These calculated values have been blurred a little, so none is exact

silicon, nearest-neighbor pair of a C interstitial and Zn on the Si site by approximate HSE06 (remark: Zn_Si–C_i(0) can rearrange into a lower defect; Zn_Si–C_i(0) has rearranged away from the named sites; the host may rearrange around Zn_Si–C_i(0); Zn_Si–C_i can rearrange into a lower defect) -> energy gain upon Zn_Si(-1) + C_i(+1) → Zn_Si–C_i(0) 1.89 eV
sapphire (Al2O3), Si at an Al site next to Zn substituting for Al by approximate HSE06 -> binding energy (Fermi level at mid-gap) 0.4 eV
monoclinic HfO2, Sc substituting for Hf paired with Sn at a Hf site by approximate HSE06 -> charge-conserving binding energy for Sc_Hf(0) + Sn_Hf(0) → Sc_Hf–Sn_Hf(0) 0.53 eV
wurtzite AlN, Ca_Al-Sc_Al pair by approximate HSE06 -> energy released by the reaction Ca_Al(0) + Sc_Al(0) → Ca_Al–Sc_Al(0) 0.39 eV
4H-SiC, Cl in place of one C atom next to a C vacancy by approximate HSE06 (remark: Cl_C–v_C(-1) has rearranged away from the named sites) -> complex binding energy for total charge -1 2.84 eV
monoclinic ZrO2 (P21/c), nearest-neighbor pair of substitutional Ta on the Zr sublattice and Al replacing a Zr atom by approximate HSE06 -> energy lowering upon pairing, Al_Zr(-1) + Ta_Zr(+1) → Al_Zr–Ta_Zr(0) 0.33 eV